Surrogate-model predictions

Formula & Symmetry & System & Functional & Result \\
\hline
4H-SiC & #186 & (S$_\text{Si}$ + Cl$_\text{C}$) complex & estimated HSE06 & binding energy of the complex (Cl$_\text{C}$ (q = +1) + S$_\text{Si}$ (q = 0) ⇌ (Cl$_\text{C}$–S$_\text{Si}$) (q = +1), positive means attraction) 2.34 eV \\
monoclinic HfO2 & P21/c & interstitial Co next to interstitial Ni & ML-HSE06 & binding energy of the complex (Co$_\text{i}$ (q = +3) + Ni$_\text{i}$ (q = +2) ⇌ (Co$_\text{i}$–Ni$_\text{i}$) (q = +5), positive means attraction) -1.13 eV \\
monoclinic Ga$_2$O$_3$ & - & (Ti$_\text{Ga}$ + Mo$_\text{Ga}$) complex & ML-predicted HSE06 & binding energy of the complex (neutral defects, positive means attraction) 0.05 eV \\
2H-WSe2 & P63/mmc & As on Se's site next to Ta on W's site & ML-HSE06 & binding energy of the complex (As$_\text{Se}$ (q = 0) + Ta$_\text{W}$ (q = -1) + h⁺ ⇌ (As$_\text{Se}$–Ta$_\text{W}$) (q = 0), positive means attraction) 0.22 eV \\
cubic diamond (C) & - & (O$_\text{i}$ + Mn$_\text{i}$) complex & ML-predicted HSE06 & binding energy of the complex (Mn$_\text{i}$ (q = +1) + O$_\text{i}$ (q = 0) ⇌ (Mn$_\text{i}$–O$_\text{i}$) (q = +1), positive means attraction) 2.25 eV \\
3C-GaP & - & (Mg$_\text{Ga}$ + K$_\text{Ga}$) complex & ML-predicted HSE06 & binding energy of the complex (K$_\text{Ga}$ (q = -1) + Mg$_\text{Ga}$ (q = -1) ⇌ (K$_\text{Ga}$–Mg$_\text{Ga}$) (q = -2), positive means attraction) -0.09 eV \\
alpha-quartz SiO$_2$ & - & interstitial vanadium neighboring interstitial Cu & estimated HSE06 & binding energy of the complex (E$_F$ at the CBM, positive means attraction) 0.15 eV \\
hexagonal GaN & - & (C$_\text{i}$ + Sc$_\text{Ga}$) complex & surrogate HSE06 & binding energy of the complex (neutral defects, positive means attraction) 0.48 eV \\
zinc-blende GaAs & - & (Zn$_\text{Ga}$ + Nb$_\text{Ga}$) complex & ML-predicted HSE06 & binding energy of the complex (neutral defects, positive means attraction) 1.07 eV \\
MgO & Fm-3m & C on O's site next to a vacancy of O & estimated HSE06 & binding energy of the complex (neutral defects, positive means attraction) 1.41 eV \\
sapphire (Al$_2$O$_3$) & - & (Zn$_\text{Al}$ + Re$_\text{Al}$) complex & ML-HSE06 & binding energy of the complex (Re$_\text{Al}$ (q = +1) + Zn$_\text{Al}$ (q = -1) ⇌ (Re$_\text{Al}$–Zn$_\text{Al}$) (q = 0), positive means attraction) 0.6 eV \\
monoclinic ZrO$_2$ & #14 & (Ni$_\text{i}$ + Te$_\text{O}$) complex & ML-HSE06 & binding energy of the complex (Te$_\text{O}$ (q = 0) + Ni$_\text{i}$ (q = -2) ⇌ (Te$_\text{O}$–Ni$_\text{i}$) (q = -2), positive means attraction) 0.92 eV \\
hexagonal La$_2$O$_3$ & #164 & (O$_\text{La}$ + Ni$_\text{La}$) complex & ML-predicted HSE06 & binding energy of the complex (Ni$_\text{La}$ (q = +1) + O$_\text{La}$ (q = +3) ⇌ (Ni$_\text{La}$–O$_\text{La}$) (q = +4), positive means attraction) 0.33 eV \\
bixbyite In2O3 & Ia-3 & interstitial H next to interstitial K & ML-estimated HSE06 & binding energy of the complex (H$_\text{i}$ (q = +1) + K$_\text{i}$ (q = +1) ⇌ (H$_\text{i}$–K$_\text{i}$) (q = +2), positive means attraction) -0.19 eV \\
cubic CdTe & - & (Ta$_\text{Cd}$ + Br$_\text{Te}$) complex & ML-predicted HSE06 & binding energy of the complex (neutral defects, positive means attraction) -0.14 eV \\
zinc-blende ZnS & F-43m & Ga on Zn's site next to interstitial C & estimated HSE06 & binding energy of the complex (Ga$_\text{Zn}$ (q = +1) + C$_\text{i}$ (q = +1) ⇌ (Ga$_\text{Zn}$–C$_\text{i}$) (q = +2), positive means attraction) -0.25 eV \\
molybdenite (MoS$_2$) & #194 & (W$_\text{Mo}$ + Ba$_\text{Mo}$) complex & estimated HSE06 & binding energy of the complex (E$_F$ at the CBM, positive means attraction) 0 eV \\
h-BN & - & (Al$_\text{B}$ + Ag$_\text{B}$) complex & surrogate HSE06 & binding energy of the complex (E$_F$ at midgap, positive means attraction) 0.6 eV \\
c-Si & - & (N$_\text{i}$ + Mn$_\text{i}$) complex & ML-HSE06 & binding energy of the complex (Mn$_\text{i}$ (q = +1) + N$_\text{i}$ (q = -1) ⇌ (Mn$_\text{i}$–N$_\text{i}$) (q = 0), positive means attraction) 2.37 eV \\
HfSiO4 & I41/amd & B on Si's site next to Mo on Hf's site & estimated HSE06 & binding energy of the complex (B$_\text{Si}$ (q = -1) + Mo$_\text{Hf}$ (q = 0) ⇌ (B$_\text{Si}$–Mo$_\text{Hf}$) (q = -1), positive means attraction) 0.15 eV \\
Cu$_2$O & #224 & (O$_\text{i}$ + Mo$_\text{Cu}$) complex & ML-estimated HSE06 & binding energy of the complex (Mo$_\text{Cu}$ (q = +1) + O$_\text{i}$ (q = -1) ⇌ (Mo$_\text{Cu}$–O$_\text{i}$) (q = 0), positive means attraction) 1.21 eV \\
IGZO & P2/m & zinc monovacancy paired with substitutional boron on the zinc site, ordered alloy & ML-HSE06 & binding energy of the complex (B$_\text{Zn}$ (q = +1) + V$_\text{Zn}$ (q = -2) ⇌ (B$_\text{Zn}$–V$_\text{Zn}$) (q = -1), positive means attraction) 1.14 eV \\
ordered Hf$_{0.5}$Zr$_{0.5}$O$_2$ & #7 & (Lu$_\text{Hf}$ + As$_\text{O}$) complex, modeled as an ordered alloy & ML-HSE06 & binding energy of the complex (As$_\text{O}$ (q = +3) + Lu$_\text{Hf}$ (q = -1) ⇌ (As$_\text{O}$–Lu$_\text{Hf}$) (q = +2), positive means attraction) 0.75 eV \\
diamond-cubic Ge & Fd-3m & Zn on Ge's site next to interstitial Li & estimated HSE06 & binding energy of the complex (E$_F$ at the VBM, positive means attraction) 0.71 eV \\
rutile SnO$_2$ & - & (V$_\text{Sn}$ + Si$_\text{Sn}$) complex & ML-estimated HSE06 & binding energy of the complex (neutral defects, positive means attraction) 1.09 eV \\
beta-Si$_3$N$_4$ & - & (V$_\text{Si}$ + Zn$_\text{Si}$) complex & surrogate HSE06 & binding energy of the complex (neutral defects, positive means attraction) 1.8 eV \\
wurtzite AlN & #186 & (Zn$_\text{Al}$ + Te$_\text{N}$) complex & ML-estimated HSE06 & binding energy of the complex (E$_F$ at the CBM, positive means attraction) 0.86 eV \\
Si$_2$N$_2$O & #36 & (Te$_\text{O}$ + Sb$_\text{Si}$) complex & ML-predicted HSE06 & binding energy of the complex (Sb$_\text{Si}$ (q = +1) + Te$_\text{O}$ (q = +1) ⇌ (Sb$_\text{Si}$–Te$_\text{O}$) (q = +2), positive means attraction) -0.26 eV \\
zinc-blende SiGe & F-43m & C on Si's site next to In on Si's site, an ordered alloy & ML-HSE06 & binding energy of the complex (C$_\text{Si}$ (q = 0) + In$_\text{Si}$ (q = -1) ⇌ (C$_\text{Si}$–In$_\text{Si}$) (q = -1), positive means attraction) 0.22 eV \\
argutite (GeO$_2$) & - & (Lu$_\text{Ge}$ + C$_\text{O}$) complex & ML-HSE06 & binding energy of the complex (C$_\text{O}$ (q = +4) + Lu$_\text{Ge}$ (q = -1) ⇌ (C$_\text{O}$–Lu$_\text{Ge}$) (q = +3), positive means attraction) 2.33 eV \\